These calculated values have been blurred a little, so none is exact

Task: estimate the approximate HSE result for the La_Zr–V_O pair in baddeleyite (zirconium oxide).
Answer: (+/2+) thermodynamic transition level above the valence band edge 0.19 eV

Task: estimate the approximate HSE result for the Al_Si–O_i pair in β-trisilicon tetranitride (P6_3/m) (remark: the host may rearrange around Al_Si–O_i(-3)).
Answer: (3-/-) thermodynamic transition level above the valence band edge 2.57 eV

Q: What does approximate HSE give for the Zn_Ga–V_In pair in InGaZnO4 (indium gallium zinc oxide) (P2/m) (an ordered alloy) (remark: Zn_Ga–v_In(0) can rearrange into a lower defect; the host may rearrange around Zn_Ga–v_In(0); the host may rearrange around Zn_Ga–v_In(-1); Zn_Ga–v_In can rearrange into a lower defect)?
A: The (-/0) thermodynamic transition level above the valence band edge is 1.05 eV.

Q: What does approximate HSE give for the Ga_Hf–N_O pair in HfZrO4 (hafnium zirconate) (Pc) (an ordered alloy) (remark: Ga_Hf–N_O(-4) can rearrange into a lower defect; some electrons of Ga_Hf–N_O(-4) may be the host's own; the host may rearrange around Ga_Hf–N_O(-4); some electrons of Ga_Hf(-3) may be the host's own; the host may rearrange around Ga_Hf(-3))?
A: The association energy for (Ga_Hf–N_O)^{4-} from Ga_Hf^{3-} + N_O^{-} (positive means attraction) is -1.05 eV.